{"compound": "body-centered cubic molybdenum", "system": "single germanium impurity atom", "method": "ML-DFT (r2SCAN)", "heat of solution from its element [eV]": -0.04}
{"compound": "tellurium (Te)", "space_group": "R-3m", "system": "single cobalt impurity atom", "method": "ML-r²SCAN+rVV10", "heat of solution from its element [eV]": 0.20}
{"compound": "body-centered cubic niobium", "system": "single zirconium impurity atom", "method": "ML-DFT (r2SCAN)", "heat of solution from its element [eV]": 0.41}